Machine-learning estimates for known or invented materials (not simulated directly):

Calculations on Ga<sub>2</sub>SiTe in I-42d with ML-r2SCAN meta-GGA yield a mean lattice thermal conductivity with one isotope of each element at 300 K by the Boltzmann equation in r2SCAN of 12.6 W/(m K).
Calculations on Ba3ScN3 in Cmcm (at 300 K) with ML-r2SCAN meta-GGA yield an isotopically pure lattice thermal conductivity of 1.77 W/(m K).
Calculations on CdCa<sub>3</sub>Se<sub>4</sub> in Pm-3m (T/K = 300) with ML-r2SCAN+rVV10 yield an isotopically pure lattice thermal conductivity of 5.7 W/(m K).
Calculations on MgMoO4 in I41/amd (at 300 K) with ML-r2SCAN meta-GGA yield an isotopically pure lattice thermal conductivity of 1.96 W/(m K).
Calculations on InYSr<sub>2</sub>Te<sub>5</sub> in Cmc2<sub>1</sub> (temperature: 300) with ML-r2SCAN+rVV10 yield a mean lattice thermal conductivity with one isotope of each element at 300 K by the Boltzmann equation in r2SCAN of 0.95 W/(m K).
With ML-r2SCAN+U, we obtain for Zn<sub>4</sub>BaO<sub>9</sub> in P2/c (T/K = 300) an isotopically pure lattice thermal conductivity of 3.08 W/(m K).
Calculations on LaKTe<sub>2</sub> in R-3m (T/K = 300) with ML-r2SCAN meta-GGA yield an isotopically pure lattice thermal conductivity of 2.69 W/(m K).
With ML-r2SCAN meta-GGA, we obtain for Gd<sub>2</sub>Ba<sub>2</sub>O<sub>5</sub> in R3 a mean lattice thermal conductivity with one isotope of each element at 300 K by the Boltzmann equation in r2SCAN of 1.86 W/(m K).
With ML-r2SCAN meta-GGA, we obtain for W<sub>2</sub>Si<sub>3</sub>As<sub>3</sub>S<sub>4</sub> in P312 (temperature: 300) a mean lattice thermal conductivity with one isotope of each element at 300 K by the Boltzmann equation in r2SCAN of 56 W/(m K).
Calculations on Ca2La3P3SeO13 in P21 with ML-r2SCAN meta-GGA yield a mean lattice thermal conductivity with one isotope of each element at 300 K by the Boltzmann equation in r2SCAN of 1.09 W/(m K).
With ML-r2SCAN meta-GGA, we obtain for TlRbSe<sub>3</sub> in Cmc2<sub>1</sub> (T/K = 300) an isotopically pure lattice thermal conductivity of 0.39 W/(m K).
Calculations on Zn<sub>2</sub>BN<sub>2</sub>I in P2<sub>1</sub>/m (T/K = 300) with ML-r2SCAN meta-GGA yield an isotopically pure lattice thermal conductivity of 2.31 W/(m K).
With ML-r2SCAN meta-GGA, we obtain for In<sub>3</sub>ScS<sub>6</sub> in P2<sub>1</sub>/m (T/K = 300) an isotopically pure lattice thermal conductivity of 1.22 W/(m K).
With ML-r2SCAN+U, we obtain for CoSr<sub>14</sub>CaO<sub>16</sub> in P4/mmm (T/K = 300) an isotopically pure lattice thermal conductivity of 5.1 W/(m K).
With ML-r2SCAN meta-GGA, we obtain for Mg4P6N12Te in I-43m (at 300 K) an isotopically pure lattice thermal conductivity of 25.6 W/(m K).
With ML-r2SCAN meta-GGA, we obtain for NbMgLaSrO<sub>6</sub> in P2<sub>1</sub> (temperature: 300) a mean lattice thermal conductivity with one isotope of each element at 300 K by the Boltzmann equation in r2SCAN of 3.4 W/(m K).